Calculated results with some random noise added

BeO [P63mc], Hf(i) carrying total charge +4, wurtzite by approximate r2SCAN => diffusion barrier (within the (0 0 1) plane) 2.11 eV
AlAs, Ga_int in charge state +1, zinc-blende by approximate r2SCAN => rate-limiting migration barrier (in all three dimensions) 1.04 eV
SrTiO3 [I4/mcm], migration of interstitial gold, tetragonal, charge +1 by approximate r2SCAN => migration energy (in all three dimensions) 1.87 eV
α-Al2O3, P_i [-1] by approximate r2SCAN => migration barrier (in all three dimensions) 1.02 eV